compound, symmetry, method, remark, result
I-42d CdSnP2(110) on I4/mmm Bi2O2Se(103), -, ML-r2SCAN+rVV10 with HSE06 band edges, -, valence band offset (film relative to the substrate) 0.5 eV
crystalline Ti3TaC4 on amorphous Al2O3 with 2 O/nm² between them, -, ML-DFT-r2SCAN, a learned potential made the glass, unrelaxed W_sep 2.6 J/m^2
β-(AlxGa1−x)2O3 (x = 0.125)–β-Al1.25In0.25Ga0.5O3 heterointerface grown on β-Al0.5In0.25Ga1.25O3(010), -, an ML model of a dielectric-dependent hybrid+SOC, this method failed a lab check, conduction band offset (second layer relative to the first layer) 0.5 eV
LiZnSi2Ag2TeSe5, C2/c, ML-DFT-r2SCAN, -, formation enthalpy -0.5 eV atom⁻¹